{"compound": "tetragonal Zr4IrSi (zirconium iridium silicide)", "space_group": "No. 124", "method": "ML-r2SCAN", "intrinsic resistivity at 300 K [μΩ·cm]": 123}
{"compound": "amorphous As0.33Ga0.23Te0.23Se0.21", "method": "ML-r2SCAN+D3", "remark": "a learned potential made the glass", "estimated electronic band gap ignoring tail states [eV]": 1.37}